Estimates from a network trained on simulations for known or invented materials

Task: estimate the ML-r2SCAN meta-GGA result for Y<sub>3</sub>Ni<sub>7</sub>Hg<sub>2</sub> in No. 148.
Answer: interband ε2 (5 eV) 6.28

Task: estimate the ML-r2SCAN meta-GGA result for a neutral nitrogen vacancy in Y<sub>3</sub>TiN<sub>4</sub>F in No. 140.
Answer: change of the net moment by a vacancy 0.496 μB

Task: estimate the ML-r2SCAN meta-GGA result for Mn<sub>3</sub>GeRu in No. 63.
Answer: highest plasma frequency 3.04 eV

Q: What does ML-r²SCAN+U give for MgMnF<sub>6</sub> in No. 186?
A: The vibrational free energy (50 K) is 63.0 meV/atom.